Machine-learning estimates, not calculations

estimated HSE06 hybrid DFT run on ferroelectric orthorhombic hafnium oxide, Co–O defect pair (Co_i–O_i) finished: binding energy (positive if they attract) (Fermi level at the conduction band's bottom) = 0.06 eV
ML-predicted HSE06 hybrid DFT run on theta-alumina [C2/m], Si–N defect pair (Si_O–N_i) (remark: shallow levels aren't counted) finished: transition level above valence band (0/-1) = 4.08 eV